Estimates, from a fitted model

ML-estimated low-frequency dielectric constant:
CaHo2B8O16 | 8.6
LiBCrBr2O4 | 5.2
Mg0.2Sr0.8O | 13.4
NaNdSe4 | 13.7
ZrK8O6 | 10.1
Cr2NiK2O8 | 6.8
Na3LuYb2O6 | 14.1
YBaIO2 | 14.6
VNa3O4 | 6.9
Ba2TbCe0.007NbCr0.011O6.036 | 40.4
NiFe1.43Al0.57Se4 | 15.6
Ba2SmNbCe0.0166Gd0.0014O6.04 | 45.3
Be0.1Mg0.9O (Fm-3m) | 10.0
CaSr2Si2O7 | 9.5
Pt0.3Os0.7F4 (Fdd2) | 4.94
Zn0.75Cd0.25SiS3 | 8.7